About these data: all values are estimated by a machine-learned model of the named method and are neither calculated nor measured. Some random noise has been added.

The ML-estimated hybrid DFT (HSE06) functional places the E_b (positive = bound) for neutral pair from neutral constituents for Bi on O's site next to interstitial Cr in alpha-quartz GeO2 (P3121) at 2.1 eV.
Within ML-estimated hybrid DFT (HSE06), the binding energy (separated minus paired, all defects neutral) for Mo substituting for W and a single Ti adatom in adjacent positions in the 1L-WSe2 lattice comes to 1.94 eV.
For Li on Y's site next to interstitial Co in cubic Y2O3 (Ia-3), the association energy (positive if bound) for neutral pair from neutral constituents at the ML-estimated hybrid DFT (HSE06) level of theory is 6.24 eV.
Note that the ML-estimated hybrid DFT (HSE06) complex binding energy (positive = bound) for neutral pair from neutral constituents for Bi on O's site next to Cu on Si's site in Si2N2O (Cmc21) is about 4.1 eV.
The value we adopt for the ML-estimated hybrid DFT (HSE06) binding energy of the complex for neutral pair from neutral constituents (positive if bound) of a H dopant on an O site paired with an As dopant on a Ce site in ceria (ceric oxide) (Fm-3m) is 2.29 eV.
If you need the defect-pair binding energy (all species neutral, positive for attraction) for the nearest-neighbour pair of the Au_Mo substitutional defect and Si occupying one S site in 1L-MoS2, ML-estimated hybrid DFT (HSE06) gives about 1.9 eV.
ML-estimated hybrid DFT (HSE06) puts the binding energy (positive if they attract) (between neutral defects) for a defect pair of selenium substituting for arsenic and cobalt in an interstitial position in CuAu-I ordered GaInAs₂ (long-range-ordered alloy) at 0.1 eV.
This section concerns the complex formed by an interstitial Zr atom and an interstitial Co atom in 3C-gallium phosphide, whose association energy for neutral pair from neutral constituents (positive if bound) in ML-estimated hybrid DFT (HSE06) is 1.5 eV.
Using ML-estimated hybrid DFT (HSE06), we find that the pairwise binding energy for the nearest-neighbour pair of the Ta-on-Mo substitution and the Si-on-Se substitution in 1L-MoSe2 (remark: all defects neutral) is 0.7 eV.
The table lists the ML-estimated hybrid DFT (HSE06) association energy (positive means attraction) for neutral pair from neutral constituents for the lithium-tellurium pair (Liᵢ–Te_O) in θ-alumina as -0.5 eV.
For a system consisting of interstitial Ni next to interstitial Ti in ZnTe (F-43m), the ML-estimated hybrid DFT (HSE06) binding energy (positive if they attract) (between neutral defects) is about 1.3 eV.
